Machine-learning estimates, not calculations

{"compound": "bulk hexagonal BN", "system": "complex of substitutional Be on the B sublattice and Sn at a B site", "method": "estimated HSE06", "binding energy of the complex formed via Be_B(-1) + Sn_B(+1) → Be_B–Sn_B(0) [eV]": 1.16}
{"compound": "GeO2", "system": "interstitial Co atom [+1], rutile", "method": "ML-predicted HSE06", "activation energy for migration [eV]": 0.55}
{"compound": "yttrium aluminium garnet", "space_group": "Ia3̄d", "system": "migration of the vanadium interstitial, garnet, neutral charge state", "method": "ML-estimated DFT-HSE06", "migration barrier [eV]": 0.9}
{"compound": "low quartz (SiO2)", "system": "N_O-Cr_i complex", "method": "ML-HSE06", "remark": "shallow levels aren't counted", "location of ε(0/-1) above the valence band edge [eV]": 6.32}
{"compound": "YOF", "space_group": "R-3m", "system": "Pd(i) [0], rhombohedral", "method": "ML-predicted r2SCAN", "kinetic barrier to long-range diffusion [eV]": 1.3}
{"compound": "Ge", "system": "0 state of Te on Ge moving with a neighbouring V_Ge, diamond-cubic", "method": "surrogate HSE06", "kinetic barrier to long-range diffusion [eV]": 1.31}
{"compound": "wurtzite BeO", "system": "B_Be-Hf_Be pair", "method": "ML-estimated HSE06", "binding energy (positive if they attract) (B_Be(-4) + Hf_Be(0) → B_Be–Hf_Be(-4)) [eV]": 2.61}
{"compound": "zinc-blende GaAs", "system": "first-neighbour pair formed by the W_Ga substitutional defect and O at a site normally held by As", "method": "ML-predicted HSE06", "remark": "shallow levels aren't counted", "E(+1/0) − E_VBM [eV]": 0.74}
{"compound": "rutile SnO2", "system": "first-neighbour pair formed by interstitial Ni and Zn at a site normally held by Sn", "method": "estimated HSE06", "remark": "shallow levels aren't counted", "+1/0 ionization level above the VBM [eV]": 1.1}
{"compound": "beta-Si3N4", "space_group": "P63/m", "system": "tin in place of one silicon atom next to a V_N vacancy", "method": "ML-estimated HSE06", "binding energy associated with Sn_Si(0) + v_N(-1) → Sn_Si–v_N(-1) [eV]": 2.24}
{"compound": "A-La2O3", "system": "C substituting for La next to one F atom in place of a host O atom", "method": "surrogate HSE06", "binding energy (positive if they attract) (between neutral defects) [eV]": 2.34}
{"compound": "In2O3", "space_group": "Ia-3", "system": "Cu_In + V_In complex, q = -5, bixbyite", "method": "ML-predicted r2SCAN", "migration barrier [eV]": 1.86}